{"compound": "monoclinic CeSc₂Ag₂O₆", "space_group": "C2/m", "method": "ML-DFT-HSE06", "estimated band gap [eV]": 3.3}
{"compound": "Ba₃V₂O₈(011̄2) [R3̄m]/SrBi₂Ta₂O₉(100) [Cmc2₁] heterojunction", "method": "ML-r²SCAN+rVV10 with HSE06 band edges", "valence offset (film less substrate) [eV]": 0.0}
{"compound": "monoclinic V₃NaO₇", "space_group": "C2/m", "system": "(201̄) facet", "method": "ML-DFT-r2SCAN", "surface energy [J/m2]": 0.5}
{"compound": "fcc copper", "system": "manganese dissolved at low concentration", "method": "ML-DFT-r2SCAN", "heat of solution from its element [eV]": 0.2}
{"compound": "RuO₂(110) [P4₂/mnm] on a Sr₂Ta₂O₇(010) [Cmcm] substrate", "method": "ML-r²SCAN+rVV10 with HSE06 band edges", "remark": "this method failed a lab check", "electron barrier [eV]": 2.4}
{"compound": "triclinic Sc₄La₇Ba", "space_group": "P1̄", "method": "ML-DFT-r2SCAN", "estimated band gap [eV]": 0.0}
{"compound": "amorphous Ti₀.₆Zr₀.₁₉Si₀.₁₃Hf₀.₀₈O₂", "method": "ML-r²SCAN+rVV10", "remark": "a learned potential made the glass", "Young's modulus [GPa]": 119}
{"compound": "orthorhombic dicalcium lead tetraoxide", "space_group": "Pmn2₁", "method": "ML-r²SCAN+rVV10", "shear modulus [GPa]": 52}
{"compound": "β-(InₓGa₁₋ₓ)₂O₃ (x = 0.25)/β-(InₓGa₁₋ₓ)₂O₃ (x = 0.125), coherently strained to (2̄01)-oriented β-Al₁.₂₅In₀.₅Ga₀.₂₅O₃", "method": "an ML model of a dielectric-dependent hybrid + SOC", "remark": "this method failed a lab check", "electron barrier from the first layer into the second [eV]": 0.1}
{"compound": "amorphous Mo64Al36", "method": "ML-DFT-r2SCAN", "remark": "a learned potential made the glass; the modulus is about 15% above a fully relaxed glass's", "Young's modulus [GPa]": 171}
{"compound": "amorphous Y₀.₄₂Al₀.₃₃Hf₀.₂₅O₁.₆₂₅", "method": "ML-r²SCAN with HSE06's shift", "remark": "a learned potential made the glass; this method failed a lab check", "estimated Tauc gap [eV]": 5.7}
{"compound": "orthorhombic Al₂Sr₃Ge₂", "space_group": "Immm", "system": "neutral strontium vacancy defect, Sr-rich", "method": "ML-DFT-r2SCAN", "formation energy [eV]": 2.3}
{"compound": "monoclinic Zr₃S₄", "space_group": "P2₁", "method": "ML-DFT-r2SCAN", "estimated band gap [eV]": 0.0}
{"compound": "InSeCl", "space_group": "R3m", "system": "(10-14) surface", "method": "ML-r²SCAN+rVV10", "surface energy [J/m2]": 0.3}
{"compound": "Na3In(HPO4)(PO4)(OH)", "space_group": "C2/m", "system": "(100) surface, from the bulk band edges", "method": "ML-DFT-r2SCAN", "ionization potential [eV]": 6.6}
{"compound": "ScB₂/GaN(0001)", "method": "ML-DFT-r2SCAN", "interface energy [J/m²]": -0.5}
{"compound": "orthorhombic GaZrHf₂O₈", "space_group": "Pmna", "method": "ML-r²SCAN+U", "estimated band gap [eV]": 0.0}
{"compound": "amorphous Te₀.₄₃Al₀.₃₇Ti₀.₂O₁.₈₁₅", "method": "ML-r²SCAN with HSE06's shift", "remark": "a learned potential made the glass; this method failed a lab check", "estimated Tauc gap [eV]": 3.8}
{"compound": "CaMg₂As₂(0001) [P3̄m1]/MgAl₂C₂(101̄1) [P3̄m1] heterojunction, coincidence cell 3", "method": "ML-r²SCAN+rVV10 with HSE06 band edges", "valence offset (film less substrate) [eV]": -0.1}
{"compound": "tetragonal HgAgF₄", "space_group": "I4/mcm", "method": "ML-DFT-r2SCAN", "formation energy [eV/atom]": -1.5}
{"compound": "monolayer MoSe2 on Nb(100)", "method": "ML-r²SCAN+rVV10 with HSE06 band edges", "remark": "this method failed a lab check", "electron barrier [eV]": 0.8}
{"compound": "monoclinic InZnSiAs₃", "space_group": "Cm", "system": "(001) facet", "method": "ML-r²SCAN+rVV10", "surface energy [J/m2]": 0.8}
{"compound": "tetragonal Bi₂OTeS", "space_group": "P4/nmm", "system": "neutral oxygen vacancy defect, O-rich", "method": "ML-DFT-r2SCAN", "formation energy [eV]": 3.4}
{"compound": "monoclinic SnTc₈Tb₃", "space_group": "Pm", "method": "ML-DFT-r2SCAN", "formation energy [eV/atom]": -0.2}